# Predictions of a model fitted to DFT for materials that may not exist (not simulated directly)

compound & symmetry & functional & remark & κ$_{ph}$,min [W/mK] \\
\hline
La$_{18}$Nb$_5$Cu$_{12}$Se$_{10}$ & #189 & ML-r²SCAN+rVV10 & probably metallic, and in good metals electrons carry most of the heat & 0.55 \\
La5Ni2B6 & R-3m & ML-r2SCAN meta-GGA & probably metallic, and in good metals electrons carry most of the heat & 0.9 \\